Approximate values from a learned model for possibly hypothetical materials

According to ML-DFT-r2SCAN, the (111) surface of CoSbSe (space group P213) has a ΔE_ads(COOH) at the r²SCAN level of -1.28 eV.

At the ML-RPBE level, a (213̄1)-oriented Nb₂Co₄S₃ surface (space group P6̄2m) shows an E_ads of OH (RPBE) of -1.06 eV.

According to ML-RPBE, a (001)-oriented Ti₂ZrO₆ surface (space group Pmma) has an E_ad of Cl using RPBE of 1.22 eV.

According to an ML model of the study of adsorption in HSE06 (starting from r²SCAN's structures), a (110)-oriented TlAlTe₂ surface (space group I4̄2d) has a hybrid-DFT (HSE06) adsorption energy for *H of 0.67 eV.